# Neural-network predictions (not calculations)

Compound  Symmetry  System  Method  Remark  IP [eV]
Sc₃Al₄In₈Sb₁₀As₅  P4̄  (111) face, from the bulk band edges  ML-HSE06  -  4.9
NaAsS  P21/c  (13-1) surface, from the bulk band edges  ML-HSE06  -  4.8
ordered In₀.₂₅Ga₀.₇₅N  P4̄2₁c  (100) face, from the bulk band edges  ML-HSE06  -  6.0
K₂Se (potassium selenide)  Fm3̄m  (111) face, from the bulk band edges  ML-r2SCAN+rVV10  -  3.5
La₂Y₂O₅(O₂)  C2/m  (101) face, from the bulk band edges  ML-HSE06  -  6.2
SrSc2Te4  Cmcm  (100) surface, from the bulk band edges  ML-r2SCAN+rVV10  -  5.0
FePa2S6  P21/c  (10-2) surface, from the bulk band edges  ML-HSE06  -  6.0
TlPrS₂  R3̄m  (101̄1) face, from the bulk band edges  ML-r2SCAN+rVV10  4f levels left out  4.7
GdPb(O2)2  C2/m  (100) surface, from the bulk band edges  ML-HSE06  -  7.6
RbKNaGaCl₆  P2₁  (001) face, from the bulk band edges  ML-HSE06  -  7.3
TiW₂O₈  C2/c  (111̄) face, from the bulk band edges  ML-HSE06  -  9.8
SiGeAs₄S₁₀  R3̄  (011̄2) face, from the bulk band edges  ML-r2SCAN+rVV10  -  6.0
LiMg(SO4)F  P-1  (113) surface, from the bulk band edges  ML-HSE06  -  9.4
Ag₆CuF₁₂  Pna2₁  (120) face, from the bulk band edges  ML-r2SCAN+U  -  7.0
Pb₂CdUO₈  Cmmm  (120) face, from the bulk band edges  ML-r2SCAN  -  7.2
ordered MoSe₁.₅S₀.₅  P3m1  (011̄2) face, from the bulk band edges  ML-r2SCAN+rVV10  -  5.2
Sr₂SnS₅  P2₁2₁2  (100) face, from the bulk band edges  ML-HSE06  -  5.2
Li3InV2O8  C2/m  (100) surface, from the bulk band edges  ML-r2SCAN  -  7.7
Ba2CuF6  Cmce  (100) surface, from the bulk band edges  ML-r2SCAN  -  6.9
PtS2  Pnma  (301) surface, from the bulk band edges  ML-HSE06  -  6.4
AgGaS2  P2/m  (011) surface, from the bulk band edges  ML-HSE06  -  6.2
CuTeF₆  P1̄  (010) face, from the bulk band edges  ML-r2SCAN+U  -  7.3
HgBW₂O₈  P2₁/c  (001) face, from the bulk band edges  ML-HSE06  -  8.4
Ba₃Ga₂As₄  C2/c  (110) face, from the bulk band edges  ML-HSE06  -  3.4